{"formula": "orthorhombic Al1 Ba1 La1 O4", "sg": "P2_12_12_1, no. 19", "xc": "ML-DFT-r2SCAN", "electron band mass [m_e]": 3.0}
{"formula": "BaLa2SnO5", "sg": "P4/mbm", "case": "Ba on La's site, in the growth that favours it most", "xc": "ML-r2SCAN with HSE06 band edges", "remark": "further charges may be stable", "ΔHf (EF = E_VBM + Eg/2) [eV]": -0.22}